# Properties predicted by machine learning for real and hypothetical materials

## TaAl3Ir11Rh3 (P4/mmm), Al and Rh on each other's sites, charge: 0
ML-DFT (r2SCAN) results
energy cost of swapping two nearby atoms: 0.4 eV

## As₃H₈C₆N₂O₄ (P1̄)
ML-r2SCAN+rVV10 results
CBM effective mass: 4 m₀

## Ga₁₅In₂Mn₉Ti₆N₃₀ (P3m1)
ML-DFT (r2SCAN) results
formation energy: -0.8 eV atom⁻¹

## glassy SiO₂-TiO₂-Y₂O₃-Sc₂O₃ (molar ratio 83.9:8.6:3.8:3.8)
ML-hybrid DFT (HSE06) results
remark: a learned potential made the glass
predicted bandgap with tail states: 5.0 eV

## junction between La₀.₅Y₀.₅LuO₃ and SrSn₀.₂₅Ti₀.₇₅O₃, coherently strained to (001)-oriented Ba₀.₅Sr₀.₅HfO₃
an ML model of a dielectric-dependent hybrid+SOC results
remark: this method failed a lab check
valence band offset (La₀.₅Y₀.₅LuO₃ relative to SrSn₀.₂₅Ti₀.₇₅O₃): 0.1 eV

## amorphous SiO₂/HfO₂ stack with an oxide layer whose cations are 50% boron and 50% indium
ML-DFT (r2SCAN) results
remark: a learned potential made the glass; this method failed a lab check; the HfO2 is largely crystalline
gate threshold voltage shift: -0.12 V

## Au₂IrIn₃Zn₂Ca₁₆ (C222)
ML-DFT (r2SCAN) results
formation energy: -0.4 eV atom⁻¹

## Sr3O2 (P4/mmm), Sr and O on each other's sites, charge: 0
ML-DFT (r2SCAN) results
energy cost of swapping two nearby atoms: 6.9 eV